Machine-learning estimates, not calculations

At the ML-predicted r2SCAN level, vacancy-mediated vanadium diffusion on the C sublattice in rock-salt tantalum carbide [Fm3̄m, #225] shows a migration barrier of 4.06 eV.
At the ML-r2SCAN level, W migration by the interstitial mechanism in HfSiO4 [I41/amd] (zircon-type, charge 0) shows a diffusion barrier of 1.07 eV.
At the surrogate HSE06 level, Be in interstitial configuration in charge state +2 in rutile GeO2 shows a rate-limiting migration barrier of 0.65 eV.
According to ML-estimated r2SCAN, migration of interstitial tantalum in BeO [P63mc] (wurtzite, charge +5) has a kinetic barrier to long-range diffusion of 3.55 eV.